Task: estimate the ML-r2SCAN with hybrid band edges result for the SiGe₃/a-Al₀.₈Sr₀.₂O₁.₀₂N₀.₂₅ interface (remark: a learned potential made the glass; this method failed a lab check).
Answer: conduction band offset ΔE_c (positive if lower in the semiconductor) 2.1 eV

Q: What does ML-r2SCAN with hybrid band edges give for the GaN/a-LuGaO₃ interface (remark: a learned potential made the glass; this method failed a lab check)?
A: The conduction band offset ΔE_c (positive if lower in the semiconductor) is 0.9 eV.

Task: estimate the ML-r2SCAN with hybrid band edges result for the 4H-SiC/a-Ti₀.₉Be₀.₁O₁.₉ interface (remark: a learned potential made the glass; this method failed a lab check).
Answer: conduction band offset ΔE_c (positive if lower in the semiconductor) -0.4 eV

Q: What does ML-r2SCAN with hybrid band edges give for the monolayer WSe₂/a-Zr₀.₆Al₀.₄O₁.₈ interface (remark: a learned potential made the glass; this method failed a lab check)?
A: The conduction band offset ΔE_c (positive if lower in the semiconductor) is 1.2 eV.